Surrogate-model predictions

[ML-r2SCAN+rVV10] film of face-centered cubic Pb(100) on hexagonal NbAu2(10-10): separation work = 2.37 J/m^2
[ML-r2SCAN+rVV10] film of cubic ZrRu(111) on cubic ZrC(100): separation work = 3.05 J/m^2
[ML-r2SCAN+rVV10] film of hexagonal Cd(10-10) on hexagonal Sr(10-11): separation work = 1.41 J/m^2
[ML-r2SCAN+rVV10] Pa-3 PdAs2(110) on Fm-3m Au(100): separation work = 1.81 J/m^2
[ML-r2SCAN+rVV10] film of tetragonal TaRu(110) on delafossite PtCoO2(01-12): separation work = 3.91 J/m^2
[ML-r2SCAN+rVV10] Y(0001) coating on molybdenum disilicide-structured WSi2(110) (remark: this method has passed no lab check, and failed one on pairs that react): ideal work of separation (W_sep) = 3.27 J/m^2
[ML-r2SCAN+rVV10] film of trigonal SnS2(0001) on orthorhombic Cu2ZnSiS4(010): separation work = 0.36 J/m^2
[ML-r2SCAN+rVV10] film of CaF2-type NiSi2(111) on cubic Ba2MgWO6(111) (remark: this method failed a lab check: work of separation): separation work = 1.31 J/m^2
[ML-r2SCAN+rVV10] Au(111) coating on SiO2(001) (α-cristobalite type) (remark: this method failed a lab check: a work of adhesion's change between two substrates): ideal work of separation (W_sep) = 0.98 J/m^2